- NaY2RuO6 in P21/c, (10-2) surface: ML-r2SCAN ionization energy 4.1 eV
- NaAlS2 in R-3m, no. 166, (11-20) facet: ML-r2SCAN ionization energy 5.6 eV
- MnP5O15 in P2_1/m, no. 11, (011) facet: ML-r2SCAN ionization energy 8.7 eV
- InLa4As5 in C222_1, no. 20, (510) facet: ML-r2SCAN+rVV10 ionization energy 4.1 eV
- InCaF5 in C2/c, no. 15, (10-1) facet: ML-r2SCAN+U ionization energy 9.0 eV
- TbHTe in P-6m2, no. 187, (20-21) facet: ML-r2SCAN (remark: 4f levels left out) ionization energy 4.8 eV
- CuHgGaSe3 in C2221, (110) surface: ML-r2SCAN ionization energy 5.2 eV
- Sc2Sn2O5 in R-3m, no. 166, (01-18) facet: ML-r2SCAN+rVV10 ionization energy 4.9 eV
- Cd2Ni2As3P3Cl2 in C2/c, no. 15, (111) facet: ML-r2SCAN ionization energy 5.3 eV
- Mg8TeS7 in R3, no. 146, (01-15) facet: ML-r2SCAN+rVV10 ionization energy 5.9 eV
- LaHf2ZrN5 in Cmcm, no. 63, (130) facet: ML-r2SCAN ionization energy 3.4 eV
- SnTa2Sb2O9 in Cm, no. 8, (110) facet: ML-r2SCAN ionization energy 5.9 eV